These calculated values have been blurred a little, so none is exact.

Approximate HSE06 hybrid DFT predicts the E_m (3D) for V_{O}-mediated F_{O} diffusion in zircon-type hafnium silicate (I41/amd, tetragonal, 1+ charge state) to be about 4.97 eV.
For a C–H defect pair (C_{S}–H_{i}) in 2H-tungsten disulfide, approximate HSE06 hybrid DFT gives the pair binding energy (neutral defects, > 0 is attractive) as 3.7 eV.
For reference, the approximate HSE06 hybrid DFT (+5/+2) thermodynamic transition level above the valence band edge for a Cl–O defect pair (Cl_{O}–O_{i}) in sapphire (alumina) (remark: Cl_O–O_i(+5) can rearrange into a lower defect; Cl_O–O_i(+5) has rearranged away from the named sites; Cl_O–O_i(+5) may not be converged) is about 0.22 eV.
The approximate HSE06 + spin-orbit coupling prediction for the CBO (AlSb − Al0.3125Ga0.6875Sb) of the AlGaSb (31.25% Al)/AlSb interface, (001) orientation, at the in-plane lattice constant of GaSb is -0.11 eV.
For the VBO (Bi2Se3 − Zr3GeO8) for the Bi2Se3(0001) (R-3m)/Zr3GeO8(001) (I-42m) heterojunction, the approximate r²SCAN+rVV10 with HSE06 band edges value is 2.23 eV.
The approximate HSE06 hybrid DFT result for the change in the band-edge discontinuities (silicon minus Si0.75Ge0.25) of the Si-on-Si0.75Ge0.25(001) heterojunction with Pb incorporated on an interfacial Ge or Si lattice site (1.66 × 10¹⁴ atoms per square centimeter) (remark: the alloy is an ordered stand-in) is about 0.01 eV.
At the approximate HSE06 hybrid DFT level, the energy barrier for migration along [0 0 1] for Ca diffusing interstitially in α-quartz germanium dioxide (P3121, trigonal, 2+ charge state) is 0.10 eV.
Evaluating the (-2/-3) thermodynamic transition level above the valence band edge for Hf on Si's site next to Si on N's site in β-Si3N4 (P63/m) (remark: some electrons of Hf_Si–Si_N(-3) may be the host's own) with approximate HSE06 hybrid DFT gives about 4.7 eV.
